Estimates for ideal, clean interfaces

MoSe2(0001)/AgCuS(010) junction
functional: surrogate r2SCAN+rVV10
work of separation: 0.27 J/m²

TaN(11-20) (P-6m2)/ZrTe5(010) junction
functional: surrogate r2SCAN+rVV10
work of separation: 1.25 J/m²

HfW2(111)/CaTe(100) junction
functional: surrogate r2SCAN+rVV10
remark: this method failed a lab check: work of separation
work of separation: 1.56 J/m²

Nb(110)/RbBr(100) junction
functional: surrogate r2SCAN+rVV10
remark: this method failed a lab check: work of separation
work of separation: 0.37 J/m²

film of Ce(001) on MgO(110)
functional: surrogate r2SCAN+rVV10
remark: this method failed a lab check: a work of adhesion's change between two substrates
work of separation: 2.16 J/m²

Co2MnSi(111)/Ag3PSe4(010) junction
functional: surrogate r2SCAN+rVV10
remark: this method failed a lab check: work of separation
work of separation: 2.19 J/m²

P63/mmc Pr(0001) on Fm-3m TiN(100)
functional: surrogate r2SCAN+rVV10
work of separation: 1.8 J/m²

Nb6C5(110)/ScNi2(111) junction
functional: surrogate r2SCAN+rVV10
work of separation: 3.75 J/m²